ML-DFT (r2SCAN) predicts that cubic Cd3HgTe4 in #215 (absolute temperature 300 K) has an isotopically pure lattice thermal conductivity of 1.37 W/(m K).

ML-r2SCAN+rVV10 gives monoclinic CsGa4Te2S4 in #12 (remark: without LO-TO splitting) a top optical phonon of 394 cm-1.

ML-hybrid DFT (HSE06) gives NaLi(PO3)2 in C2/c a predicted band gap of 7.50 eV.

ML-DFT (r2SCAN) gives HfFe5N3 in I4/mmm a predicted band gap of 0.00 eV.

ML-r2SCAN+rVV10 gives triclinic H11C8N3ClO4F in #2 a predicted band gap of 2.96 eV.

ML-r2SCAN+rVV10 gives Ge11Te29Se60 glass (at.%) (remark: a learned potential made the glass) a Young's modulus of 15.3 GPa.

ML-HSE06+D3 predicts that PdS2 in P-3m1 (remark: without LO-TO splitting) has a top optical phonon of 396 cm-1.

ML-r2SCAN+rVV10 predicts that monoclinic HgGa4Te2Se in #8 has a shear modulus of 20.4 GPa.

ML-HSE06+SOC gives an InxGa1−xP (x = 0.875)/Ge heterostructure, (110) orientation, at the in-plane lattice constant of GaAs (remark: this method failed a lab check) an electron barrier from the first layer into the second of 0.00 eV.

ML-DFT (r2SCAN) predicts that CaSb10O10S6 in C2/c has an electronic permittivity of 6.30.

ML-r2SCAN+rVV10 predicts that Ce (111) deposited on Pt2Si (101) (remark: this method failed a lab check) has a work of separation of 3.43 J/m².

ML-r2SCAN+rVV10 gives an IrO2 (101) [P42/mnm]/Ga2O3 (100) [C2/m] stack (remark: this method failed a lab check) a work of separation of 1.71 J/m².

ML-r2SCAN+rVV10 gives the hexagonal MgV2Se3 (20-21) surface in #194 an ionization energy of 4.47 eV.

ML-r2SCAN with HSE06 band edges gives a vanadium atom occupying a Mg lattice site in tetragonal magnesium gallate (MgGa2O4) in #91 (Δμ at the growth limit of lowest defect ΔH_f) (remark: further charges may be stable) a formation energy with Fermi level in mid gap of -1.13 eV.

ML-r2SCAN+rVV10 with HSE06 band edges gives the Ag (100) [Fm-3m]/Cu2SnS3 (010) [Cc] interface (remark: this method failed a lab check) an electron barrier of 0.02 eV.

ML-DFT (r2SCAN) gives Y3Ti2ReSe6 in C2/m a bulk modulus of 80 GPa.

an ML model of the study of a defect (r2SCAN+rVV10, against HSE06's band edges) predicts that F_i in cubic MgCd3Te4 in #215 (remark: further charges may be stable) has a defect's formation energy in mid-gap, under the growth that favours it of 1.39 eV.

ML-r2SCAN+rVV10 gives Ge2Se3 in P-1 a predicted band gap of 1.58 eV.

ML-DFT (r2SCAN) predicts that the (331) surface of Ca2PdPt in Fm-3m has a work function of 2.92 eV.

ML-r2SCAN with HSE06 band edges gives v_P in monoclinic RhSbP in #14 (remark: further charges may be stable) a transition level above valence band (0/-1) of 0.26 eV.

ML-optB86b-vdW predicts that the trigonal AgGe2Te6 (11-20) surface in #162 has a work function of 4.86 eV.

ML-HSE06+SOC predicts that an InAs/In0.1875Al0.8125As0.375Sb0.625 heterostructure, (001) orientation, at the in-plane lattice constant of AlSb (remark: this method failed a lab check) has an electron barrier from the first layer into the second of 1.27 eV.

ML-r2SCAN+rVV10 with HSE06 band edges predicts that the WP2 (010) [Cmc21]/AlGaAs2 (100) [P-4m2] [zincblende (110)] interface, fit 2 (remark: this method failed a lab check) has an electron barrier of 0.91 eV.

ML-HSE06+SOC predicts that Al0.125Ga0.875P/In0.125Ga0.875P on GaAs0.875Sb0.125(001) (remark: this method failed a lab check) has an electron barrier from the first layer into the second of 0.13 eV.

ML-r2SCAN+rVV10 with HSE06 band edges predicts that the RbF (100) [Fm-3m]/RbBr (100) [Fm-3m] interface has a valence offset (film less substrate) of -1.48 eV.

ML-HSE06+SOC gives an In0.25Ga0.75As0.25P0.75/InxGa1−xAs (x = 0.375) heterostructure, (001) orientation, at the in-plane lattice constant of Zn0.625Cd0.375Se (remark: this method failed a lab check) a hole barrier from the first layer into the second of -0.18 eV.

ML-r2SCAN, quasi-harmonic to first order predicts that Li4In3GaSi4 in F-43m has a mean linear thermal expansion at 300 K by r2SCAN of 15.4 10⁻⁶/K.

ML-DFT (r2SCAN) gives HfAuBi in F-43m a predicted band gap of 0.00 eV.

ML-r2SCAN with hybrid band edges gives the Zr0.6Al0.4O1.8/Ge interface (remark: a learned potential made the glass; this method failed a lab check) an electron barrier of 2.45 eV.

ML-DFT (r2SCAN) predicts that the (001) surface of SmRh2Pb in Pmma has a work function of 3.88 eV.

ML-DD-RSH-CAM gives Hg_Ge in orthorhombic SrHgGeTe3Se in #40 (remark: further charges may be stable) a transition level above valence band (0/-1) of 0.46 eV.

ML-DFT (r2SCAN) gives tetragonal Y5Cu4S in #87 a shear modulus of 31.6 GPa.